# Output of a DFT surrogate

Formula  Space group  System  Theory  Remark  Result
BaTiO3/K0.5Ag0.5Nb0.25Sb0.75O3 on LaScO3(001)  -  -  an ML model of a dielectric-dependent hybrid with spin–orbit coupling  this method failed a lab check  electron barrier from the first layer into the second -0.78 eV
BaGa/amorphous HfO$_2$  -  -  ML-r2SCAN  a learned potential made the glass  unrelaxed work of separation 2.14 J/m²
Bi  R-3m, #166  Ti in dilute solid solution  ML-r²SCAN+rVV10  -  heat of solution from its element 1.36 eV
Ta$_2$O$_5$–SrO glass (62.6 mol% Ta$_2$O$_5$, 37.4 mol% SrO)  -  -  ML-r²SCAN with HSE06's shift  a learned potential made the glass; this method failed a lab check  predicted Tauc gap 4.79 eV